Approximate values from a learned model (not calculations).

cubic BeS (110)/monoclinic TaON (100) interface by ML-r2SCAN+rVV10 with HSE06 band edges -> ΔE$_v$ (BeS relative to TaON) 0.9 eV
ZrS$_3$ monolayer/Ag (100) by ML-r2SCAN+rVV10 -> W$_{ad}$ (unrelaxed) 0.8 J/m^2
Al$_{0.8125}$In$_{0.1875}$Sb/In$_{0.75}$Al$_{0.25}$As$_{0.0625}$Sb$_{0.9375}$ interface grown on GaSb(001) by ML-HSE06 + SOC (remark: this method failed a lab check) -> ΔE$_v$ (In$_{0.1875}$Al$_{0.8125}$Sb relative to In$_{0.75}$Al$_{0.25}$As$_{0.0625}$Sb$_{0.9375}$) -0.4 eV
Zr$_{35}$Ni$_2$As$_8$P$_{28}$ [#71], (121)-oriented surface by ML-r2SCAN+rVV10 -> WF 3.9 eV
haydeeite (Cu$_3$Mg(OH)$_6$Cl$_2$), T = 300 K by ML-r2SCAN+rVV10 -> monoisotopic lattice thermal conductivity 6 W/m-K
Ca-La-Pt compound CaLa$_2$Pt$_9$ [#166] by ML-r2SCAN -> predicted E$_{gap}$ 0.0 eV
tungsten vanadium oxide (WV$_3$O$_8$) [#1], T = 300 K by ML-r2SCAN+U -> monoisotopic lattice thermal conductivity 10 W/m-K
Li$_2$Al$_2$TeSe$_3$ [#5], T = 300 K by ML-r2SCAN -> monoisotopic lattice thermal conductivity 8 W/m-K